# Predictions of a model fitted to DFT for materials that may not exist (not first-principles results)

With ML-r2SCAN meta-GGA, we obtain for Na(H2SeO3)(HSeO3) [P1] a formation energy of -1.08 eV/atom.
Calculations on a VPt3/InGaAs2 (001) stack with ML-r2SCAN meta-GGA yield an interface energy per unit area of 0.62 J m⁻².